Estimates, from a fitted model

Columns: ML-estimated elastic constant C11 [gigapascals]; ML-estimated heat conductivity [W m⁻¹ K⁻¹]; ML-estimated formation enthalpy [eV/atom]; ML-estimated incompressibility [gigapascals]
LaCo$_{4}$Sb$_{12}$, 180 3.7 -0.28 92
Ir3Sn, 390 14 -0.17 276
Zr$_{3}$C (No. 223), 220 13 -0.59 123
Al2CrO4, 300 7.5 -3.1 192
NbFeMo, 340 15 -0.08 235
GeC, 400 536 0.12 198
CoLa, 80 10 -0.09 54
SnZrO$_{4}$, 340 12 -2.9 199
Ni$_{3}$Mg, 190 36 -0.16 133
Eu$_{0.64}$Ba$_{0.36}$O, 150 1.9 -3.1 91
CoV, 250 37 -0.18 199
K$_{3}$SbF$_{8}$, 44 1.4 -2.8 25.5
Rb2PbBr6, 20 0.45 -1.3 12.8
TiZn, 150 31 -0.23 107
La$_{5}$B$_{3}$, 90 9 -0.25 46.6
ZrWO5, 160 3.9 -2.8 79
Nb$_{0.82}$Mo$_{0.18}$, 270 49 -0.05 184
GaN$_{0.5}$P$_{0.5}$, 200 27 -0.51 127
Cs4Zn3Hg2Se7, 43 0.44 -1.0 24.4
F2, 6.3 2.3 -0.22 4.01
ZnPt$_{5}$P, 300 26 -0.40 218
Cu$_{2}$AlY, 140 28 -0.40 94
TiZn$_{2.66}$Ga$_{0.34}$ (No. 221), 160 26 -0.27 102
Ir$_{0.3}$Os$_{0.7}$, 714 76 -0.02 386